Machine-learning estimates, not calculations

Crystal, Space group, Case, Theory, Remark, Result
diamond cubic Si, Fd-3m, aluminum replacing a silicon atom next to a manganese interstitial, ML-predicted HSE06, shallow levels aren't counted, transition level above valence band (+1/0) 0.88 eV
"crystalline InGaZnO4, with Ga and Zn ordered in rows", -, interstitial Mn beside substitutional P on the O sublattice, estimated HSE06, shallow levels aren't counted, "+3/+2 level, VBM-referenced 1.14 eV"
HfZrO4, Pc, "one Sr atom in place of a host Hf atom with As occupying one O site as its nearest neighbour, an ordered alloy", ML-predicted HSE06, shallow levels aren't counted, "-1/-3 level, VBM-referenced 3.06 eV"
wurtzite GaN, P63mc, interstitial Cu immediately neighbouring the Nb-on-Ga substitution, ML-HSE06, shallow levels aren't counted, transition level above valence band (+3/+2) 1.55 eV
monoclinic HfO2, -, Na_Hf-O_i pair, ML-estimated HSE06, shallow levels aren't counted, thermodynamic charge transition level (-3/-5) from the valence band 3.2 eV
bixbyite In2O3, -, carbon in place of one oxygen atom next to a chromium interstitial, surrogate HSE06, shallow levels aren't counted, E(+8/+6) − E_VBM 0.71 eV
wurtzite AlN, -, 1NN complex of Ga substituting for Al with Nb substituting for Al, ML-estimated HSE06, shallow levels aren't counted, ε(+1/0) referenced to the valence band edge 3.85 eV
rutile TiO2, -, S substituting for O paired with Si in place of one Ti atom, estimated HSE06, shallow levels aren't counted, transition level above valence band (+8/+6) 0.6 eV
hafnon (HfSiO4), -, substitutional C on the Hf sublattice next to Cd on the Hf site, estimated HSE06, shallow levels aren't counted, transition level above valence band (-2/-4) 5.34 eV
sapphire (Al2O3), -, substitutional Fe on the Al site and the Fe_Al substitutional defect side by side, ML-predicted HSE06, shallow levels aren't counted, E(-3/-4) − E_VBM 7.97 eV
β-Ga2O3, C2/m, complex of substitutional C on the O site and Mo at a site normally held by Ga at nearest-neighbour separation, ML-HSE06, shallow levels aren't counted, "+2/+1 level, VBM-referenced 2.09 eV"
C, Fd-3m, "vanadium (V, which isn't a vacancy) on C's site next to vanadium (V, which isn't a vacancy) on C's site", ML-predicted HSE06, shallow levels aren't counted, (1−/2−) charge transition level above the VBM 5.18 eV
4H-SiC, -, O_C-Pt_Si complex, estimated HSE06, shallow levels aren't counted, position of the -1/-2 level above the VBM 2.9 eV
cubic GaAs, -, nearest-neighbour configuration of an extra O atom between lattice sites and an extra H atom between lattice sites, ML-predicted HSE06, shallow levels aren't counted, energy of the +1/-1 transition above the valence band top 1 eV
tetragonal SrTiO3, -, Be_Sr substitution paired with a C_O substitution, surrogate HSE06, shallow levels aren't counted, 0/-2 level relative to the VBM 2.85 eV
zinc-blende GaSb, F-43m, Si_Sb-Ni_i pair, ML-predicted HSE06, shallow levels aren't counted, "0/-1 level, VBM-referenced 0.03 eV"